Estimated by a model fitted to DFT

{"compound": "4H-silicon carbide", "system": "defect pair of iron at an interstitial site and carbon-site aluminum", "method": "estimated HSE06", "remark": "shallow levels aren't counted", "(3+/2+) level relative to the valence band maximum [eV]": 0.06}
{"compound": "ferroelectric orthorhombic hafnium oxide", "system": "defect pair of hafnium-site phosphorus and oxygen-site arsenic", "method": "surrogate HSE06", "remark": "shallow levels aren't counted", "(2−/4−) level relative to the valence band maximum [eV]": 5.36}
{"compound": "alpha-alumina", "system": "defect pair of copper at an interstitial site and aluminum-site molybdenum", "method": "ML-HSE06", "remark": "shallow levels aren't counted", "(−/2−) level relative to the valence band maximum [eV]": 7.53}
{"compound": "HfZrO4", "space_group": "Pc", "system": "vacancy of O next to interstitial Na, an ordered alloy", "method": "ML-predicted HSE06", "remark": "shallow levels aren't counted", "(+/0) level relative to the valence band maximum [eV]": 4.75}